A fitted model's guesses.

ML-r²SCAN run on BaZr/HfO2 stack, with 4.5 O/nm² at the interface (remark: a learned potential made the glass) finished: unrelaxed work of separation = 2.89 J/m²
ML-r²SCAN+rVV10 run on (10-11) Ti3Te2IrSe6 surface [R-3m] finished: surface energy = 0.44 J/m2